crystal; symmetry; case; method; remark; result
amorphous Si16Ge5S55Se24; -; -; an ML model of a learned potential; -; mass density (ρ) 2.4 g cm⁻³
Co2GaNSr; Cmcm, no. 63; -; ML-r2SCAN; -; bulk modulus B 97 GPa
amorphous S12W3Se85; -; -; ML-r2SCAN with HSE06's shift; "a learned potential made the glass; this method failed a lab check"; predicted E_Tauc 1.5 eV
BaPdC2; P41; -; ML-r2SCAN; -; r2SCAN-calculated ε_inf 9
IrNb4Rh5; P-1, no. 2; Ir_i diffusion, path: the easiest; ML-r2SCAN on a learned potential's paths; -; diffusion barrier 1.0 eV
(010)-oriented AlOZr3 surface; Cmcm, no. 63; -; ML-r2SCAN; -; meta-GGA (r2SCAN) adsorption energy for *H -1.0 eV
NiAl(110)/InSe monolayer contact; -; -; ML-r2SCAN+rVV10 with HSE06 band edges; this method failed a lab check; n-type SBH 0.5 eV
Pt3Si/Ga2AsSb(001); -; -; ML-r2SCAN; -; specific interface energy γ_i 0.2 J/m2
AuTe2I; Cmcm; -; ML-r2SCAN+rVV10; -; shear modulus 15 GPa
K2Se6U2Zr; C2/m, no. 12; selenium vacancy diffusion, path: the easiest; ML-r2SCAN on a learned potential's paths; -; diffusion barrier 1.2 eV
V3Si/diamond(100); -; -; ML-r2SCAN with HSE06 band edges; this method failed a lab check; n-type SBH 3.7 eV
(001)-oriented B2Ni2Rb surface; I4/mmm, no. 139; -; ML-r2SCAN+rVV10; -; surface energy γ 0.4 J/m2
GeMoO9SiSn2; Imm2, no. 44; -; ML-r2SCAN; -; CBM effective mass 4 m_e
Fm-3m Au(111) on P63/mmc CuScO2(10-10); -; -; ML-r2SCAN+rVV10 with HSE06 band edges; this method failed a lab check; n-type SBH 2.3 eV
Fd-3m Si(110) on I-42d AgInS2(110); -; -; ML-r2SCAN+rVV10; this method failed a lab check; work of separation W_sep 1.9 J/m2
C8H8O2; P21/c, no. 14; N_O; ML-r2SCAN+rVV10 with HSE06 band edges; further charges may be stable; (+/0) donor level above the valence band 0.2 eV
a-SiO2/a-HfO2 heterostructure with a ternary oxide interlayer of 75 cation% Pm and 25 cation% Mo; -; -; ML-r2SCAN; "a learned potential made the glass; this method failed a lab check; the HfO2 is largely crystalline"; Vth change -0.42 V
Zr4Sc4CrN7; P63/mmc; (20-21) surface; ML-r2SCAN+rVV10; -; surface energy γ 2.2 J/m2
C14H15N5O; P-1, no. 2; -; ML-r2SCAN+rVV10; -; m_h* 9 m_e
CdMgSTe; P3m1, no. 156; -; ML-HSE06; -; ε_inf 5.4
Be31NiO32; P-6; -; ML-r2SCAN; -; predicted E_g 2.1 eV
AlB6InO18Sr6; R-3, no. 148; V_O; ML-r2SCAN with HSE06 band edges; further charges may be stable; (0/-) acceptor level above the valence band 5.7 eV
junction between ZnSe1−xTex (x = 0.6875) and Hg0.1875Cd0.8125S0.375Se0.625, coherently strained to (110)-oriented GaSb; -; -; ML-HSE06 + SOC; this method failed a lab check; valence band offset E_v(first layer) − E_v(second layer) 0.7 eV
4H-structured SiC(10−10) with a Pd(111) overlayer; -; -; ML-r2SCAN+rVV10 with HSE06 band edges; -; n-type SBH 1.9 eV
(10-1)-oriented CuGaTe4Zn2 surface; Pc, no. 7; from the bulk band edges; ML-HSE06; -; ionization potential (IP) 5.3 eV
orthorhombic PrScO3(001)/cubic CeO2(111); -; -; ML-r2SCAN+rVV10 with HSE06 band edges; 4f levels left out; valence band offset E_v(film) − E_v(substrate) 0.1 eV
Al4O5W; C2/m, no. 12; -; ML-r2SCAN; -; predicted E_g 0.0 eV
(01-15)-oriented SSc4Te3 surface; R-3m, no. 166; -; ML-r2SCAN+rVV10; -; work function φ 3.3 eV
O3Pb2Zn; Pnma, no. 62; -; ML-r2SCAN; -; bulk modulus B 28 GPa
MnRhTe2; P4/mmm, no. 123; -; ML-r2SCAN; -; plasma frequency 3.1 eV
monolayer SnSe on Rh(111); -; -; ML-r2SCAN+rVV10 with HSE06 band edges; this method failed a lab check; n-type SBH 0.6 eV
P-3m1 AgScSe2(10-14) on Fm-3m SrS(100); -; -; ML-r2SCAN+rVV10; this method failed a lab check; work of separation W_sep 0.7 J/m2